- InGd2IrO6 (space group P-1): ML-r²SCAN+U (remark: without LO-TO splitting) highest-frequency Γ mode without LO–TO splitting 661 cm-1
- MgB50C2 (space group P222): ML-r²SCAN (remark: without LO-TO splitting) highest-frequency Γ mode without LO–TO splitting 1249 cm-1